Surrogate-model predictions

{"formula": "Li-terminated γ-LiAlO2-structured LiAlO2 (101) with a La (001) overlayer", "xc": "surrogate r²SCAN+rVV10", "remark": "this method failed a lab check: a work of adhesion's change between two substrates", "interfacial work of separation [J m⁻²]": 0.79}
{"formula": "RbErO2 (10-14)/KNO3 (11-20) stack", "xc": "surrogate r²SCAN+rVV10", "interfacial work of separation [J m⁻²]": 0.6}
{"formula": "PdCoO2 (0001)/MoSi2 (101) stack", "xc": "surrogate r²SCAN+rVV10", "interfacial work of separation [J m⁻²]": 5.19}
{"formula": "NaF (100)/monoclinic BiVO4 (010) stack", "xc": "surrogate r²SCAN+rVV10", "interfacial work of separation [J m⁻²]": 0.4}
{"formula": "PtIn2 (111)/Rh (111) stack", "xc": "surrogate r²SCAN+rVV10", "interfacial work of separation [J m⁻²]": 2.96}
{"formula": "HfIr3 (111)/ZrRh3 (100) stack", "xc": "surrogate r²SCAN+rVV10", "interfacial work of separation [J m⁻²]": 4.87}
{"formula": "Ru (10-10)/Hf5Si3 (10-11) stack", "xc": "surrogate r²SCAN+rVV10", "interfacial work of separation [J m⁻²]": 4.87}
{"formula": "Y4C5 (010)/Li3As (0001) stack", "xc": "surrogate r²SCAN+rVV10", "remark": "this method failed a lab check: work of separation", "interfacial work of separation [J m⁻²]": 1.6}
{"formula": "P6/mmm Li3N(10-10) on I-42d CaGeN2(110)", "xc": "surrogate r²SCAN+rVV10", "interfacial work of separation [J m⁻²]": 1.2}
{"formula": "Cmmm Nb5B6(010) on Pm-3m Ba3SnO(110)", "xc": "surrogate r²SCAN+rVV10", "interfacial work of separation [J m⁻²]": 1.42}
{"formula": "Cmcm YGe(010) on I-42d AgInTe2(001)", "xc": "surrogate r²SCAN+rVV10", "remark": "this method failed a lab check: work of separation", "interfacial work of separation [J m⁻²]": 1.31}
{"formula": "Cmcm BaZnOS(011) on P-3m1 ThCu2P2(0001)", "xc": "surrogate r²SCAN+rVV10", "interfacial work of separation [J m⁻²]": 0.82}
{"formula": "ThSiO4 (100)/Si2CN4 (100) stack", "xc": "surrogate r²SCAN+rVV10", "interfacial work of separation [J m⁻²]": 0.85}
{"formula": "R-3m RbDyO2(10-14) on Fm-3m CeO2(111)", "xc": "surrogate r²SCAN+rVV10", "interfacial work of separation [J m⁻²]": 0.97}
{"formula": "PrScO3 (100)/Cs2O (10-14) stack", "xc": "surrogate r²SCAN+rVV10", "interfacial work of separation [J m⁻²]": 0.94}
{"formula": "CuAl2-structured Ni2B (101) with a Ta (110) overlayer", "xc": "surrogate r²SCAN+rVV10", "remark": "this method has passed no lab check, and failed one on pairs that react", "interfacial work of separation [J m⁻²]": 4.93}